crystal & symmetry & method & remark & result \\
\hline
triclinic BaAg2SnTe3S & P1 & ML-r²SCAN+rVV10 & - & bulk modulus 31 GPa \\
HfSe2 monolayer on a Pd(111) electrode & - & ML-r²SCAN+rVV10 & - & unrelaxed work of adhesion 1.2 J m-2 \\
BiMoO4F & P213 & ML-r²SCAN & - & high-frequency dielectric constant 3.8 \\
MoSi2N4 monolayer on a Td-MoTe2 electrode & - & ML-r²SCAN+rVV10 with HSE06 band edges & this method failed a lab check & n-type Schottky barrier 1.0 eV \\
triclinic Bi2SiS5 & P-1 & ML-r²SCAN+rVV10 & - & formation energy -0.5 eV per atom \\
monoclinic Cs3KAl4F16 & Pm & ML-HSE06 & - & estimated electronic band gap 9.4 eV \\
tetragonal K2SrLi2CaF8 & I4_1/a & ML-r²SCAN & - & hole mass 14 m_0 \\
RuZn3 contact on Cd2SeTe(001) & - & ML-r²SCAN with HSE06 band edges & this method failed a lab check & n-type Schottky barrier -0.1 eV \\